Rough figures, taken from calculations and perturbed at random

sphalerite ZnSe, nearest-neighbour pair of H at an interstitial site and Li at a site normally held by Zn by approximate HSE06 => pair binding energy for a Fermi level at the valence band's top 0.73 eV